Approximate values: calculated results with some random noise added.

For H as an interstitial at the interface of Al0.25Ga0.75As on GaAs(001) (0.78×10¹⁴ per cm²), we find the approximate DFT (r2SCAN) segregation energy (from the interior of GaAs) to be 0.0 eV.
Approximate DFT (r2SCAN) segregation energy (from the interior of Ge) for C_Ge at the GaAs/Ge(001) heterointerface (2D concentration of 1.55×10¹⁴ atoms per cm²): about -0.32 eV.
We report the approximate DFT (r2SCAN) segregation energy (from the interior of Si) for Na in an interfacial interstitial site of the Ge-on-Si(110) heterostructure (2D concentration of 1.59×10¹⁴ atoms per cm²) as about -0.39 eV.
This section concerns Br in an interfacial interstitial site of the Ge-on-Si(110) heterostructure (2D concentration of 0.8×10¹⁴ atoms per cm²) (remark: another sort of site lies lower), whose segregation energy (from the interior of Si) in approximate DFT (r2SCAN) is -0.41 eV.
Going by approximate hybrid DFT (HSE06), the segregation energy (from the interior of Si) for the Si0.5Ge0.5/Si(111) heterojunction with P on an interfacial Ge or Si site (2D concentration of 1.95×10¹⁴ atoms per cm²) (remark: the alloy is an ordered stand-in) should be about 0.0 eV.
[approximate DFT (r2SCAN)] The segregation energy (from the interior of GaN) for Al_Ga or Al_In at the In0.25Ga0.75N/GaN(0001) interface (2D concentration of 2.85×10¹⁴ atoms per cm²) is about -0.10 eV.
Entry for substitutional Zn on Ge or Si sites at the Si0.5Ge0.5/Ge(001) interface (2D concentration of 0.78×10¹⁴ atoms per cm²) (remark: the alloy is an ordered stand-in): approximate DFT (r2SCAN) segregation energy (from the interior of Si0.5Ge0.5) = -0.3 eV.
For the segregation energy (from the interior of Ge) for O as an interstitial at the interface of GaAs on Ge(001) (0.78×10¹⁴ per cm²) (remark: a nearly equal site gives another shift), the approximate DFT (r2SCAN) value is -0.06 eV.
Turning to the Ge/Si(111) heterostructure with an interfacial Ge or Si atom replaced by Mg (2D concentration of 1.95×10¹⁴ atoms per cm²), the approximate hybrid DFT (HSE06) segregation energy (from the interior of Si) amounts to about -1.0 eV.
For interstitial F at the In0.25Ga0.75As/GaAs(001) interface (2D concentration of 0.78×10¹⁴ atoms per cm²), we find the approximate DFT (r2SCAN) segregation energy (from the interior of GaAs) to be -0.3 eV.
When the Ge/Si(110) heterostructure with an interfacial Ge or Si atom replaced by Sb (2D concentration of 1.59×10¹⁴ atoms per cm²) is treated with approximate DFT (r2SCAN), the segregation energy (from the interior of Ge) is 0.0 eV.
In the approximate hybrid DFT (HSE06) description of O_As at the In0.5Al0.5As/In0.5Ga0.5As(001) interface (2D concentration of 1.44×10¹⁴ atoms per cm²), the segregation energy (from the interior of In0.5Ga0.5As) is about -1.0 eV.
We report the approximate DFT (r2SCAN) segregation energy (from the interior of GaN) for Ge_Al or Ge_Ga at the Al0.25Ga0.75N/GaN(0001) interface (2D concentration of 2.85×10¹⁴ atoms per cm²) as about 0.0 eV.
This section concerns Mn_Ga at the InAs/GaSb(001) interface (2D concentration of 1.33×10¹⁴ atoms per cm²), whose segregation energy (from the interior of GaSb) in approximate hybrid DFT (HSE06) is about -0.01 eV.
Estimated segregation energy (from the interior of GaAs) for Mn_Ga or Mn_In at the In0.25Ga0.75As/GaAs(001) interface (2D concentration of 1.56×10¹⁴ atoms per cm²) (approximate DFT (r2SCAN)): about -0.2 eV.
In the case of the Si0.75Ge0.25/Si(110) heterojunction with In on an interfacial Ge or Si site (2D concentration of 0.6×10¹⁴ atoms per cm²) (remark: the alloy is an ordered stand-in), the segregation energy (from the interior of Si0.75Ge0.25) from approximate DFT (r2SCAN) is -0.12 eV.
